Neural-network predictions for possibly hypothetical materials (not calculations).

ordered MgSe0.6S0.4 (space group I4/mmm, No. 139), N_Se by ML-hybrid DFT (HSE06) (remark: further charges may be stable) => (-/0) thermodynamic transition level above the valence band edge 0.28 eV
Zr2La2O5S2 (space group P2_1/c, No. 14) by ML-DFT (r2SCAN) => electron effective mass 1.21 m₀